| compound | symmetry | case | functional | mean lattice thermal conductivity with one isotope of each element at 300 K by the Boltzmann equation in r2SCAN [W/(m K)] |
|---|---|---|---|---|
| Mg2CdSnS4 | No. 121 | temperature: 300 | ML-r2SCAN+rVV10 | 3.1 |